C<sub>6</sub>H<sub>7</sub>N<sub>3</sub>O<sub>2</sub> in P2<sub>1</sub>/c, no. 14
functional: ML-r2SCAN+rVV10
compression modulus: 15.7 GPa

Hf6 Ta1 Zn2 in P-62m, no. 189
functional: ML-DFT (r2SCAN)
compression modulus: 118 GPa

Ba2SrCa2Si2N6 in C2/c
functional: ML-DFT (r2SCAN)
compression modulus: 86 GPa

Pd2AuGa in P4/nmm
functional: ML-DFT (r2SCAN)
compression modulus: 159 GPa